# Surrogate-model predictions for materials that may not exist

Calculations on Rb3CePu3S8 (R-3m, #166) with ML-r²SCAN+rVV10 yield an estimated band gap of 0.00 eV. With ML-r²SCAN, we obtain for AcVO3 (I4/mcm) an enthalpy of formation of -3.28 eV per atom.